Approximate values from a learned model (not calculations):

With ML-HSE06, we obtain for the (111) surface of K2MnWO6 (space group Fm-3m) (from the bulk band edges) an ionization energy of 5.33 eV.